Within ML-r2SCAN, Cr7Ti6 [P-1] is found to have an ε2 at 633 nm of 30.0.